A machine-learned model estimated all of the following values to approximate the stated functional; they are not calculations or measurements. Some random noise has been added.

Estimated HSE06 puts the sequential binding energy (energy with which the preformed neutral cluster holds one further neutral interstitial) for the defect in Si (Fd-3m) made by adding one Au atom in an interstitial position to a vacancy with three P on neighbouring lattice sites at 4.2 eV.
Q: What is the estimated HSE06 neutral-interstitial binding energy for an extra Co atom between lattice sites held at a vacancy decorated with three Si on adjacent substitutional sites in Ge (Fd-3m)? A: 4.3 eV.
Density functional theory with estimated HSE06 puts the total vacancy-dopant binding energy for a dopant-vacancy complex of composition InZnV in Ge (Fd-3m) (remark: all defects neutral) at 1.92 eV.
For the pair dissociation energy (energy needed to split the neutral pair into isolated neutral defects) for the Ca-on-Si substitution and one Au atom in an interstitial position on neighbouring sites in silicon, the estimated HSE06 value is 2.8 eV.
If you need the pairing energy (isolated neutral defects minus neutral pair, positive if bound) for the nearest-neighbour configuration of Br substituting for Si and an interstitial O atom in SiGe, ordered as zinc blende (the real alloy is random), estimated HSE06 gives 0.9 eV.
When the vanadium interstitial directly beside an extra Cl atom between lattice sites in silicon is treated with estimated HSE06, the pairing energy (isolated neutral defects minus neutral pair, positive if bound) is 0.23 eV.
In estimated HSE06, the binding energy (neutral pair relative to its separate neutral parts, positive if bound) associated with B on the Si sublattice in the first coordination shell of Al at an interstitial site in SiGe, ordered as zinc blende (the real alloy is random) is 1.7 eV.
Turning to Ba at a site normally held by Si and an extra Co atom between lattice sites in adjacent positions in the SiGe, ordered as zinc blende (the real alloy is random) lattice, the estimated HSE06 neutral complex binding energy amounts to about 1.9 eV.
For a complex of one vacancy and three S and one C on adjoining lattice sites in Si (Fd-3m), the estimated HSE06 vacancy-dopant cluster binding energy (amount by which the neutral cluster lies below all its isolated neutral parts) is about 9.4 eV.
Method: estimated HSE06; property: pair dissociation energy (energy needed to split the neutral pair into isolated neutral defects); structure: the nearest-neighbour pair of Se on the Ge sublattice and substitutional Zr on the Si site in SiGe; value: 1.66 eV.
